AgBr6KNp [No. 163] by ML-r²SCAN+U+rVV10 => effective hole mass 9.9 m_0
cryolite-type sodium hexafluoroindate by ML-DFT (r2SCAN) => effective hole mass 18.7 m_0
F3H4OSi8 [No. 14] by ML-r²SCAN+rVV10 => effective hole mass 1.08 m_0
Bi5O12Ru2 [No. 12] by ML-r²SCAN+rVV10 => effective hole mass 2.14 m_0
Br2CdClK [No. 63] by ML-r²SCAN+rVV10 => effective hole mass 2.21 m_0
Co4O16Pb2Ta3Tc [No. 35] by ML-r²SCAN+U => effective hole mass 5.9 m_0
AlNa2O4Rh [No. 143] by ML-DFT (r2SCAN) => effective hole mass 7.3 m_0
LaCoO3 (lanthanum cobaltite) [No. 62] by ML-DFT (r2SCAN) => effective hole mass 2.35 m_0
BiI2LiTe [No. 156] by ML-r²SCAN+rVV10 => effective hole mass 1.20 m_0
As2BeSn [No. 122] by ML-DFT (r2SCAN) => effective hole mass 0.33 m_0
Ca4MnGePdO10 [P21/c] by ML-r²SCAN+U => effective hole mass 4.0 m_0
C8Cs4N8S8U [No. 85] by ML-r²SCAN+rVV10 => effective hole mass 24.1 m_0
LuO5Ti2 [No. 55] by ML-r²SCAN+U => effective hole mass 8.0 m_0
PtSe2O6F2 [Pmn21] by ML-r²SCAN+rVV10 => effective hole mass 4.2 m_0
SrSn2Te3 [Pmc21] by ML-r²SCAN+rVV10 => effective hole mass 0.37 m_0
F6MoNp [No. 225] by ML-r²SCAN+U => effective hole mass 12.9 m_0